Formula; Space group; Theory; Effective electron mass in the c direction [mₑ]
C4H3KN2O2S; P2/c; ML-r²SCAN+rVV10; 4.1
ErCl2F; R3m; ML-r²SCAN+rVV10; 2.39
Au3LaSe3; P-31m; ML-r2SCAN; 0.229
Ag2TiWS6; R3; ML-r2SCAN; 1.86